Values estimated by a neural network for possibly hypothetical materials (not calculations)

| Formula | Space group | System | Method | Remark | Result |
|---|---|---|---|---|---|
| Tl$_{6}$CdF$_{8}$ | No. 148 | - | ML-DFT (r2SCAN) | - | mean electron effective mass 0.84 electron masses |
| IrGe(001) on Rh$_{2}$O$_{3}$(100) | - | - | ML-r2SCAN+rVV10 with HSE06 band edges | this method failed a lab check | electron barrier 1.12 eV |
| K$_{4}$P$_{2}$S$_{6}$ | No. 164 | F$_{S}$ defect, at the chemical potential limit most favorable to the defect | ML-r2SCAN with HSE06 band edges | further charges may be stable | formation energy with Fermi level in mid gap 1.32 eV |
| P-31m SrSb2O6(10-11) on Fm-3m PbSe(111) | - | - | ML-r2SCAN+rVV10 with HSE06 band edges | - | valence offset (film less substrate) -3.93 eV |